Estimates, from a fitted model

# ML-estimated dielectric constant ε_∞; ML-estimated bulk modulus [GPa]; ML-estimated formation enthalpy [eV/atom]
Cu$_{3}$GeP$_{6}$O$_{20}$ 2.77, 52, -2.1
Fe$_{2.66}$Al$_{0.114}$Ga$_{0.076}$O$_{4}$ 6.1, 199, -1.8
Ho$_{4}$Sr$_{3}$O$_{9}$ 3.65, 118, -3.6
Tl$_{3}$I$_{2}$Br 6.3, 19.3, -0.72
Cu$_{0.6}$Zn$_{0.4}$WO$_{4}$ 5.0, 145, -1.9
Ge$_{2}$Sb$_{2}$SeO$_{4}$ [#166] 8.3, 52, -1.2
Sn$_{0.26}$TePb$_{0.74}$ 36.7, 40.7, -0.35
S3Te2 9.5, 15.8, -0.01
SnBaN$_{2}$ 5.9, 89, -0.52
Ta$_{2}$NiF$_{12}$ 2.22, 25.1, -3.1
Al$_{0.9}$In$_{0.1}$N 4.34, 193, -1.5
V0.43Mo0.57O2 8.0, 207, -2.2
Fe$_{0.96}$Ni$_{0.04}$Se [#129] 10.3, 31.1, -0.36
I$_{0.03}$Cl$_{1.97}$O$_{7}$ 2.53, 10.3, -0.08
Nd3Ta3Mo2W4S24 12.3, 68, -1.2
LiAlTlHS3 4.63, 18.6, -0.9
P$_{2}$S$_{3}$ 5.7, 13.7, -0.25
Cu$_{2}$ZnSnS$_{0.63}$Se$_{3.37}$ 8.7, 63, -0.49
Al0.64In0.13Ga0.2277Au0.0023N 4.57, 186, -1.2
MnH2S2O8 2.53, 38.0, -1.6
BiScTeSe2 14.4, 41.4, -1.0
Mg$_{0.97}$Fe$_{0.03}$O [#225] 2.99, 166, -3.1
Nb$_{2}$SmKO$_{7}$ 4.21, 92, -3.1
Re$_{2}$CaH$_{2}$O$_{9}$ 3.34, 35.6, -1.8
CdErO$_{3}$ 3.89, 142, -2.6
Si$_{0.6}$Sn$_{0.4}$Te 14.4, 30.8, -0.21
Ni$_{2}$Li$_{12}$KCl$_{17}$ 2.76, 29.4, -1.9
Cd$_{0.9}$Fe$_{0.1}$F$_{2}$ [#225] 2.39, 99, -2.4
Al$_{0.81}$C$_{0.19}$N 3.81, 157, -1.3
Sn$_{0.6}$Pb$_{0.4}$Se 27.3, 51, -0.45
In2NiO4 4.15, 178, -1.7
Cr$_{2}$KCl$_{7}$ 3.37, 19.0, -1.6